# ML estimates for known or invented materials (not calculations)

Formula	Space group	Functional	Result
YRhW3O12	R-3	ML-r²SCAN	E_f -2.34 eV atom⁻¹
yttrium orthosilicate (Y2SiO5)	P2_1/c	ML-r²SCAN	mean linear CTE at 300 K 6.8 ppm/°C